ML-DFT (r2SCAN) predicts that Mn2SiO4 (P2/m) has a static dielectric constant of 12.6.